According to ML-HSE06, rhombohedral MnSnTl2Br6 (R-3) has an estimated band gap of 3.02 eV.

At the ML-r2SCAN+U level, CoOsO4 (P2/c) shows a shear modulus of 83 GPa.

At the ML-r2SCAN level, cubic Al6Pb4O13 (I-43m) shows a hole mass of 6.5 m_e.

At the ML-r2SCAN level, TiV2Cu (P4mm) shows a bulk modulus of 130 GPa.

According to ML-r2SCAN, rhombohedral Y8Si3OSe4 (R-3m) has a formation energy of -1.76 eV per atom.

According to ML-HSE06, monoclinic UZnBa2O6 (P2_1/c) has an electronic permittivity of 4.09.

At the ML-r2SCAN level, a (110)-oriented surface of tetragonal Fe2WB2 (P4_2/mnm) shows a surface energy of 2.99 J/m².

According to ML-r2SCAN, the Pd/InGaP2(001) metal-semiconductor junction has an interface energy of -2.00 J/m².

At the ML-r2SCAN level, monoclinic HfAl2ZnN4 (Pc) shows a shear modulus of 84 GPa.

According to ML-r2SCAN, the (11-20) surface of Mo2Ga2C (P-3m1) has a work function of 4.25 eV.

According to ML-r2SCAN, the ErZn12/Si(110) metal-semiconductor junction has an interface energy of 0.92 J/m².

According to ML-r2SCAN+rVV10 with HSE06 band edges, P63mc AlN(10-10) on P63/mmc GaSe(0001) has a valence offset (film less substrate) of -1.12 eV.

At the ML-r2SCAN level, MoAg in contact with ZrO2 (remark: a learned potential made the glass; this method failed a lab check) shows an effective work function of 3.96 eV.

According to ML-r2SCAN+rVV10 with HSE06 band edges, Sb on the Ge site (Sb(Ge)) in monoclinic In2K2GeSe6 (Cc) (remark: further charges may be stable) has a transition level above valence band (+1/0) of 1.33 eV.

At the ML model of a dielectric-dependent hybrid+SOC level, the interface of Sr0.5Pb0.5Zr0.5Sn0.5O3 with SrZr0.75Ge0.25O3, strained to KTaO3 (001) (remark: this method failed a lab check) shows a hole barrier from the first layer into the second of 1.07 eV.

According to ML-r2SCAN+rVV10, amorphous S42B30H14N14 at 2.474 g/cm³ (remark: a learned potential made the glass) has a Young's modulus of 97 GPa.

At the ML-r2SCAN+rVV10 level, monolayer antimonene in contact with VN(100) shows a unrelaxed work of separation of 0.56 J/m².

According to ML-r2SCAN with HSE06 band edges, vanadium on the Hf site in tetragonal Hf3GeO8 (I-42m) (in the growth limit that most favours this defect) (remark: further charges may be stable) has a formation energy with Fermi level in mid gap of 0.77 eV.

According to ML-r2SCAN, a (101)-oriented surface of tetragonal Ga4Ti2Lu (I4/mmm) has a surface energy of 1.43 J/m².

According to ML-r2SCAN+rVV10, the (100) surface of BiBO3 (Pnma) has a surface energy of 0.62 J/m².

At the ML-r2SCAN+rVV10 level, a cubic NaCl(110)/P2S3(100) (Pnma) junction (remark: this method failed a lab check) shows a work of separation of 0.22 J/m².

According to ML-r2SCAN+rVV10, monoclinic Bi2Se5 (C2/m) (remark: without LO-TO splitting) has a highest zone-center phonon frequency of 237 cm⁻¹.

According to ML-r2SCAN+rVV10 with HSE06 band edges, Pd(001) on C(001) (diamond structure) has an electron barrier of 4.46 eV.

According to ML-r2SCAN, a dilute solid solution of tin in face-centered cubic Rh has a heat of solution from its element of -0.70 eV.